Values estimated by a neural network.

GaP (110) covered by Ti2AlN (0001) by ML-r2SCAN+rVV10 (remark: this method failed a lab check) → ideal work of separation (W_sep) 3.34 J/m²
Ag(111) on LiYF4(101) (scheelite structure) by ML-r2SCAN+rVV10 (remark: this method failed a lab check) → separation work 0.38 J/m²
AgSO4 (P21/c), at 300 K by ML-r²SCAN → isotope-pure lattice thermal conductivity (LTC) 2.00 W/(m·K)
LuYGeAs (R3m), neutral As vacancy, As-rich by ML-r2SCAN+rVV10 → energy of formation 3.66 eV
HfNiSi2 (P4/nmm), (001) surface by ML-r²SCAN → WF 4.81 eV
Pd (111)/CaTiO3 (100) (orthorhombic perovskite type) interface by ML-r2SCAN+rVV10 (remark: this method failed a lab check) → separation work 1.09 J/m²
Ni (111)/single-layer SnS contact by ML-r2SCAN+rVV10 with HSE06 band edges (remark: this method failed a lab check) → n-type SBH 0.77 eV
SrReO4F (C2/m) by ML-r²SCAN → effective mass of a hole (m*h) 12.7 m₀
Ni3Sn4 on a CdZnTe2 (001) substrate by ML-r²SCAN → interface energy 0.80 J/m²
Sr4LaPd5 (P-31m) by ML-r²SCAN → shear modulus of elasticity 19.3 GPa
Fe (110)/LaInO3 (100) (orthorhombic perovskite type) interface by ML-r2SCAN+rVV10 with HSE06 band edges → n-type SBH 1.01 eV
GaP covered by amorphous Ho0.9Ge0.1O1.55 by ML-r2SCAN with hybrid band edges (remark: a learned potential made the glass; this method failed a lab check; 4f levels left out) → CBO (Ho0.9Ge0.1O1.55 − GaP) 1.16 eV
Cs2K6Rb2ZnP4 (Cm) by ML-r²SCAN → electron band mass 0.29 m₀
AgCd2AlTe4 (I-42m), vacancy on the Te sublattice by ML-DD-RSH-CAM (remark: further charges may be stable) → (0/−1) CTL above the VBM 1.70 eV
Y5Pt4Sb (P4/mmm) by ML-r²SCAN → shear modulus of elasticity 30.9 GPa
Sc2OsGa (Fm-3m), (110) surface by ML-GGA-PBEsol → WF 3.96 eV
La2HgGeSb5 (C2/m) by ML-r2SCAN+rVV10 → shear modulus of elasticity 27.0 GPa
Zr4ON(201) surface (P2/m) by ML-r²SCAN → WF 3.51 eV
NiCrO4(112) surface (Cmcm), from the bulk band edges by ML-HSE → IP 8.69 eV
PdAgBi (Pmm2) by ML-r2SCAN+rVV10 → E_form -0.11 eV/atom
Fm-3m TaN(100) on P4/nmm BaHI(001) by ML-r2SCAN+rVV10 (remark: this method failed a lab check) → ideal work of separation (W_sep) 0.44 J/m²
Ca8Zn2Sb (C2/m) by ML-r²SCAN → E_form -0.32 eV/atom
NbMn3Ga2C2 (P3m1) by ML-r²SCAN → B0 153 GPa
BiAs3O6(10-11) surface (P-3), from the bulk band edges by ML-HSE → IP 6.36 eV
glassy La2O3-doped TiO2 (11.7 mol% La2O3) by ML-r2SCAN+rVV10 (remark: a learned potential made the glass) → mass density 4.57 g cm⁻³
Gd3Nb3Ga2Cu2Mo2O20 (Ia-3d) by ML-r2SCAN+U → shear modulus of elasticity 79 GPa
TiNiAuZn (P-3m1) by ML-r²SCAN → B0 155 GPa
Li8N2Te (I4_1md), Co atom occupying a Li lattice site by ML-HSE (remark: further charges may be stable) → (+1/0) CTL above the VBM 1.52 eV
Mg2Sn (110) covered by TaO2 (100) by ML-r2SCAN+rVV10 (remark: this method failed a lab check) → ideal work of separation (W_sep) 1.18 J/m²
CoRhPt (I4mm) by ML-r2SCAN, quasi-harmonic to first order → mean linear thermal expansion coefficient at 300 K from r2SCAN 10.5 ×10⁻⁶ K⁻¹
AlCrS3(103) surface (Pnma) by ML-r²SCAN → IP 6.09 eV
LaMg2Zr3TaV3O18 (P2_1) by ML-r²SCAN → B0 168 GPa